Estimates, from a fitted model

# ML-estimated lattice thermal conductivity [W m⁻¹ K⁻¹]
Pt$_{0.995}$Ru$_{0.005}$Hf$_2$ 6.6
Mo$_2$Ti$_5$Te$_2$ 6.4
ZnTeNi$_2$Sb$_2$ 2.58
TeAs2Os 4.34
EuPd$_2$Si$_{1.52}$Ge$_{0.48}$ 4.05
Ta$_{0.81}$Co$_{0.98}$SbRu$_{0.02}$ 2.75
GaSe$_{0.94}$Te$_{0.06}$ 8.3
Sb₂SmZn₂ 2.69
ordered Zn$_{0.5}$Hg$_{0.5}$SnAsP 3.39
GaCa$_3$As$_3$ 1.72
EuGa$_{3.97}$Y$_{0.03}$Se$_7$ 1.47
LiSi0.96Ge0.04 2.35
Fe$_{0.32}$Co$_{0.68}$As$_2$ 12.4
N₂YbZn₂ 7.1
Ba0.094Yb0.846Fe4Sb12.07 1.23
OsAl$_3$ 5.5
CdInAgSe3 0.83
SnCdSb$_2$ (P-4m2) 3.01
NiTaSb 4.15
SrFe2N2 (I4/mmm) 10.0
VGePd2 2.68
Pb3As2S8 0.66
AgGa$_2$KS$_4$ 1.07
Ba0.97Yb0.03AgSb 1.61